Calculated results with some random noise added

When the Cl_O-Si_Zr complex in monoclinic ZrO2 [P21/c] is calculated with approximate HSE06, the energy of the +1/-1 transition above the valence band top is 5.24 eV.

We ran approximate HSE06 on an empty C lattice site and P substituting for C on neighbouring sites in C [Fd-3m] and found that its 0/-1 level, VBM-referenced is 1.4 eV.

When a copper atom occupying a zinc site next to gallium at a zinc site in wurtzite ZnO is calculated with approximate HSE06, the transition level for +1/0 relative to the VBM is 2.07 eV.

We ran approximate HSE06 on Be replacing an In atom paired with P replacing an In atom in ZB InP and found that its binding energy evaluated at mid-gap is 0.71 eV.